A fitted model's guesses for materials that may not exist (not simulated directly)

With ML-r2SCAN, we obtain for Ni5Zn7 (space group R-3m) an interband ε2 (0.5 eV) of 80. With ML-r2SCAN, we obtain for Y10Al7ZnRu2 (space group No. 14) an interband ε2 (0.5 eV) of 48. Calculations on Sc2In2S (space group R-3m) with ML-r2SCAN yield an interband ε2 (0.5 eV) of 38.3. With ML-r2SCAN, we obtain for Nb6PdPt (space group No. 10) an interband ε2 (0.5 eV) of 134. With ML-r2SCAN, we obtain for ZrAg3 (space group I4/mmm) an interband ε2 (0.5 eV) of 52. With ML-r2SCAN, we obtain for V2MoZn (space group No. 123) an interband ε2 (0.5 eV) of 51. Calculations on S2AgPt3Sc4 (space group P-4m2) with ML-r2SCAN yield an interband ε2 (0.5 eV) of 44.9. With ML-r2SCAN, we obtain for SnAgAu2Li (space group No. 119) an interband ε2 (0.5 eV) of 62. Calculations on Sr2ZnAl3 (space group Cm) with ML-r2SCAN yield an interband ε2 (0.5 eV) of 26.4. Calculations on V6Sb6IrPd (space group No. 123) with ML-r2SCAN yield an interband ε2 (0.5 eV) of 50. With ML-r2SCAN, we obtain for Sr2CoGe3Au3 (space group Cmmm) an interband ε2 (0.5 eV) of 55. Calculations on Zn3SiAg4PdW (space group P4/mmm) with ML-r2SCAN yield an interband ε2 (0.5 eV) of 71.